Formula	Symmetry	System	Functional	Remark	Result
CsLaO2	Pbcm	-	ML-r2SCAN	-	formation energy -2.76 eV per atom
TaRh3 on H-terminated diamond(110)	-	-	ML-r2SCAN with HSE06 band edges	this method failed a lab check	electron barrier 4.80 eV
LiMnO6W	C2	-	ML-r2SCAN	-	plasma frequency 0.86 eV
Al18Cr2Mg3	Fd-3m	neutral Mg vacancy, Mg-rich	ML-r2SCAN	-	formation energy 0.62 eV
GaPd7Sc10Si4	Cmmm	-	ML-r2SCAN	-	predicted band gap 0.00 eV
AlBa2InO5	Ima2	neutral O vacancy, O-rich	ML-r2SCAN	-	formation energy 3.95 eV
amorphous Hf39Si32Te29 oxide	-	-	ML-r2SCAN	a learned potential made the glass	static dielectric constant 11.5
Nb9Rh26Zn9	C2/m	-	ML-r2SCAN	-	bulk modulus 229 GPa
amorphous Ba0.8Y0.2O1.1 on a Si substrate	-	-	ML-r2SCAN with hybrid band edges	a learned potential made the glass; this method failed a lab check	electron barrier 0.90 eV
crystalline MoZrC2 on amorphous ZrO2	-	-	ML-r2SCAN	a learned potential made the glass	unrelaxed work of separation 1.95 J/m²
interface of InxAl1−xAs (x = 0.75) with In0.4375Ga0.5625As0.25Sb0.75, coherently strained to (001)-oriented InP	-	-	ML-HSE06 with spin–orbit coupling	this method failed a lab check	electron barrier from the first layer into the second 0.31 eV
InLuO4	P2/c	-	ML-HSE06	-	electronic permittivity 4.04
Fe3NiV12	Pmmm	neutral Fe vacancy, Fe-rich	ML-PBEsol	-	formation energy 3.35 eV
amorphous germanium-arsenic-antimony-sulfur (16 at.% Ge, 19 at.% As, 21 at.% Sb and 44 at.% S)	-	-	ML-r2SCAN+D3	a learned potential made the glass	predicted gap without tail states 1.54 eV
Cu20IrOsReRuSn6	P4/mmm	-	ML-r2SCAN	-	plasma frequency 3.86 eV
YIr2 on InGaAs2(001)	-	-	ML-r2SCAN with HSE06 band edges	this method failed a lab check	electron barrier -0.29 eV